Estimates, from a fitted model

Columns: ML-estimated thermal conductivity [W/mK]; ML-estimated Young's modulus [GPa]; ML-estimated atomic volume [Å³]
Ce0.96La0.04Fe4P12: 14 280 13.9
Na3Se4V: 0.8 19 25
Al0.82Sn0.18: 100 69 18.7
Zn0.84Be0.0376Hg0.0024Mg0.12Se: 3.2 71 23
MnO4Sn2: 3.4 80 14.6
C2/m FeNb2Se4: 2.0 110 19.2
hexagonal BaCeP2 (P63/mmc, #194): 1.7 78 28
Li3MgBr5: 0.9 34 23